About these data: all values are estimated by a machine-learned model of the named method and are neither calculated nor measured. Some random noise has been added.

For Mo-ended Mo2B(001) (CuAl2 structure) coated with Sn(100), with 8.2 atoms/nm² of Mn at the boundary (remark: this method has passed no lab check, and failed one on pairs that react), the interfacial work of separation (both surfaces relaxed, impurity retained by the one that binds it more strongly) at the ML-predicted r2SCAN+rVV10 level of theory is 3.3 J/m².
ML-predicted r2SCAN+rVV10 | Pd(111) bonded to S-ended Ti2SC(0001) (211 MAX structure) with 11.3 atoms/nm² of B in between (remark: this method has passed no lab check, and failed one on pairs that react) | interfacial work of separation | about 2.2 J/m²
Q: What is the ML-predicted r2SCAN impurity-modified work of separation for the Cu(001)/valentinite-type Sb2O3(100) junction incorporating 6.0 atoms/nm² of C (remark: not checked against measurements)? A: about 0.02 J/m².
We consider In(101)/B-ended aluminium diboride-type MgB2(0001) with an amount of Zr equivalent to 0.62 ML between film and substrate (remark: not checked against measurements), for which the ML-predicted r2SCAN film-substrate work of separation (including relaxation, with the impurity remaining on the surface where it is more stable) is 2.5 J/m2.
The entry for rock salt-type NbN(110) coated with Cr(110), with a sheet density of 8.3e14 N atoms per cm² at the boundary (remark: this method has passed no lab check, and failed one on pairs that react) records the ML-predicted r2SCAN+rVV10 work of adhesion (energy per area to part the interface into relaxed surfaces, leaving the impurity where the energy is lower) as about 2.9 J/m2.
The table lists the ML-predicted r2SCAN work of separation (relaxed, with the impurity staying on whichever surface gives the lower energy) for the Ir(111)/KCl(001) (rock salt structure) interface after the addition of S at an areal density of 3.1 nm^-2 (remark: not checked against measurements) as 0.1 J/m².
For a system consisting of the interface between Pt3Sn(111) and Pd-ended delafossite-type PdCoO2(0001) containing Al at 12.3 atoms per nm² (remark: not checked against measurements), the ML-predicted r2SCAN work of separation after relaxation is 3.72 J/m².
For Pd(111) bonded to PdCoO2(01-12) (delafossite structure) with S at a dose of 9.7e14 cm^-2 in between (remark: this method has passed no lab check, and failed one on pairs that react), we find the ML-predicted r2SCAN+rVV10 relaxed work of separation (cost per unit area of detaching the film, with the impurity on the more favourable face) to be 1.0 J/m².
Here the work of separation after relaxation for an interface holding P at 2/3 monolayer coverage between Ni(111) and β-silicon nitride-type Si3N4(0001) (remark: this method failed its lab check) is given by ML-predicted r2SCAN+rVV10 as about 1.45 J/m².
Within ML-predicted r2SCAN+rVV10, the separation energy per unit area (after relaxation, impurity kept on the side that minimizes the energy) for the interface between Ni(111) and LaOBr(001) (matlockite structure) containing Cl at an areal density of 5.8 nm^-2 (remark: this method failed a lab check: a work of adhesion's change between two substrates) comes to about 0.5 J/m2.
The ML-predicted r2SCAN relaxed work of separation (impurity left on the energetically preferred surface) for Sb(0001) on TiSi2(111) (C54 structure) with 9.8e14 atoms/cm² of S between them (remark: not checked against measurements) is 0.4 J/m2.
Based on ML-predicted r2SCAN+rVV10, the separation energy per unit area (after relaxation, impurity kept on the side that minimizes the energy) for Fe(110) on Al-ended γ-LiAlO2-type LiAlO2(101) with 1.2e15 atoms/cm² of Mn trapped beneath the film (remark: this method failed a lab check: a work of adhesion's change between two substrates) is estimated at 1.8 J/m².
